Calculated results with some random noise added

Compound	Symmetry	System	Method	Complex binding energy for total charge +1 [eV]
monoclinic HfO2	P21/c	nearest-neighbor pair of a Cu interstitial and Sc in place of one Hf atom	approximate HSE06	1.13